ML-r2SCAN meta-GGA gives the NiAsBr(0 0 1) surface (#62) a γ_surf of 0.12 J/m2.
ML-r2SCAN meta-GGA gives the Ta5MoTe4(1 1 3) surface (#65) a workfunction of 3.90 eV.
ML-r2SCAN meta-GGA predicts that Re4RuAl3 (#123) has a K0 of 269 GPa.
ML-r2SCAN meta-GGA predicts that Dy5Y (#70) has a ΔHf of 0.03 eV/atom.